At the ML-r²SCAN+rVV10 level, Pm-3m NiAl(110) on Pm-3m BaSnO3(100) (remark: this method failed a lab check) shows a work of separation of 2.09 J/m².